Estimated by a model fitted to DFT

According to ML-estimated r2SCAN+rVV10, P63/mmc Zr(0001) on P63/mmc Ti3Al(0001) has an interfacial work of separation of 3.83 J m-2. According to ML-estimated r2SCAN+rVV10, MgCu2-type YNi$_{2}$(111)/hexagonal Ta$_{2}$GaC(0001) has an interfacial work of separation of 3.62 J m-2. At the ML-estimated r2SCAN+rVV10 level, the Al-terminated Ta$_{2}$AlC(0001)–Pd(111) interface (remark: this method has passed no lab check, and failed one on pairs that react) shows an interfacial work of separation of 4.9 J m-2. According to ML-estimated r2SCAN+rVV10, Zr(0001) on VSi-ended V3Si(001) (A15 structure) (remark: this method has passed no lab check, and failed one on pairs that react) has an interfacial work of separation of 4.23 J m-2. According to ML-estimated r2SCAN+rVV10, orthorhombic GeAsSe(001)/cubic C(100) has an interfacial work of separation of 0.47 J m-2. According to ML-estimated r2SCAN+rVV10, orthorhombic MoP$_{2}$(010)/orthorhombic Zn$_{2}$SnO$_{4}$(011) [spinel (111)] (remark: this method failed a lab check: work of separation) has an interfacial work of separation of 2.16 J m-2. At the ML-estimated r2SCAN+rVV10 level, palmierite-type Ba$_{3}$V$_{2}$O$_{8}$(0001)/tetragonal PbClF(001) shows an interfacial work of separation of 0.27 J m-2. At the ML-estimated r2SCAN+rVV10 level, orthorhombic TiSi(210)/A15 Cr$_{3}$Si(100) shows an interfacial work of separation of 3.6 J m-2. According to ML-estimated r2SCAN+rVV10, Fm-3m VN(100) on I41md NbP(001) has an interfacial work of separation of 3.34 J m-2. According to ML-estimated r2SCAN+rVV10, hexagonal WB$_{2}$(0001)/orthorhombic Pd$_{7}$Se$_{4}$(110) has an interfacial work of separation of 4.12 J m-2. At the ML-estimated r2SCAN+rVV10 level, B2 TbZn(110)/orthorhombic VB(010) shows an interfacial work of separation of 3.74 J m-2. At the ML-estimated r2SCAN+rVV10 level, cubic Ir(110)/hexagonal V$_{2}$AlC(0001) shows an interfacial work of separation of 6.22 J m-2. According to ML-estimated r2SCAN+rVV10, cubic LiZn(111)/hexagonal AuSn(10$\bar{1}$0) has an interfacial work of separation of 1.69 J m-2. At the ML-estimated r2SCAN+rVV10 level, the Ta-terminated tungsten carbide-type TaN(10$\bar{1}$1)–Pt$_{3}$Sn(111) interface (remark: this method has passed no lab check, and failed one on pairs that react) shows an interfacial work of separation of 4.35 J m-2. According to ML-estimated r2SCAN+rVV10, body-centered cubic Nb(100)/tetragonal InGaP$_{2}$(100) [zincblende (110)] (remark: this method failed a lab check: work of separation) has an interfacial work of separation of 3.58 J m-2. According to ML-estimated r2SCAN+rVV10, Pm-3m FeRh(100) on Ibam SiS2(110) (remark: this method failed a lab check: work of separation) has an interfacial work of separation of 1.11 J m-2. At the ML-estimated r2SCAN+rVV10 level, cubic YPd$_{3}$(111)/inverse perovskite Ti$_{3}$AlN(111) shows an interfacial work of separation of 3.8 J m-2. According to ML-estimated r2SCAN+rVV10, P21/m TaS3(10-1) on Pm-3n W(110) has an interfacial work of separation of 2.67 J m-2. At the ML-estimated r2SCAN+rVV10 level, the Ni$_{2}$Si(101)–Au(111) interface (remark: this method has passed no lab check, and failed one on pairs that react) shows an interfacial work of separation of 2.74 J m-2. According to ML-estimated r2SCAN+rVV10, B1 ThSe(100)/hexagonal AuSn(10$\bar{1}$1) has an interfacial work of separation of 1.56 J m-2. According to ML-estimated r2SCAN+rVV10, tetragonal SrS$_{2}$(112)/cubic Rb$_{2}$O(110) has an interfacial work of separation of 0.85 J m-2. At the ML-estimated r2SCAN+rVV10 level, Pnma GeSe(001) on I-42d CuGaSe2(110) shows an interfacial work of separation of 0.45 J m-2. According to ML-estimated r2SCAN+rVV10, cubic YSb(100)/cubic CoSi$_{2}$(111) has an interfacial work of separation of 1.61 J m-2. At the ML-estimated r2SCAN+rVV10 level, monoclinic NbAs$_{2}$(20$\bar{1}$)/tetragonal CuAl$_{2}$(110) shows an interfacial work of separation of 2.04 J m-2.